Estimated by a model fitted to DFT

## I4/mcm Ir3Si(001) on Pnma Ir3Si4(100)
ML-estimated r2SCAN+rVV10 results
ideal work of separation: 4.61 J/m^2

## cubic Ta(110) grown on cubic ScNiSb(110)
ML-estimated r2SCAN+rVV10 results
remark: this method failed a lab check: work of separation
ideal work of separation: 3.06 J/m^2